Surrogate-model predictions

Q: What does surrogate HSE06 give for a nitrogen atom at an interstitial site beside yttrium at a hafnium site in monoclinic HfO2 (remark: shallow levels aren't counted)?
A: The +2/+1 ionization level above the VBM is 1.24 eV.

Q: What does surrogate HSE06 give for the B_Si-V_Si complex in quartz (SiO2) (space group P3221) (remark: shallow levels aren't counted)?
A: The ε(-1/-2) − E_V is 4.82 eV.